Output of a DFT surrogate for real and hypothetical materials.

ML-r2SCAN with HSE06 band edges gives Be on a β-Ga2O3 (100) substrate (remark: this method failed a lab check) an n-type Schottky barrier height of -0.15 eV.
ML-PBEsol predicts that CaGaAlO4 in Pnma has a bulk modulus of 165 GPa.